Values estimated by a neural network for materials that may not exist (not first-principles results):

According to ML-DFT (r2SCAN), rhombohedral Sr3Lu4O9 in R3 has a mean linear thermal expansion at 300 K of 7.5 ppm/K.
According to ML-r2SCAN, quasi-harmonic to first order, monoclinic AlCrO3 in C2/c has a mean linear thermal expansion at 300 K by r2SCAN of 3.9 10⁻⁶/K.
According to ML-r2SCAN, quasi-harmonic to first order, orthorhombic Ba3B2N4 in Immm has a mean linear thermal expansion at 300 K by r2SCAN of 13.5 10⁻⁶/K.
According to ML-DFT (r2SCAN), Ti3GaC2 MAX phase has a mean linear thermal expansion at 300 K of 7.0 ppm/K.
According to ML-r2SCAN, quasi-harmonic to first order, triclinic Sr2Nb6GeN8O7 in P1 has a mean linear thermal expansion at 300 K by r2SCAN of 6.4 10⁻⁶/K.
According to ML-DFT (r2SCAN), hexagonal Sc5Ti3 in P6_3/mcm has a mean linear thermal expansion at 300 K of 10.0 ppm/K.
According to ML-r2SCAN+U+rVV10, tetragonal Ba4U2V2In2CuO16 in I4/m has a mean linear thermal expansion at 300 K of 9.8 ppm/K.
At the ML-r2SCAN+U level, monoclinic NiSiO3 in P2_1/c shows a mean linear thermal expansion at 300 K of 7.4 ppm/K.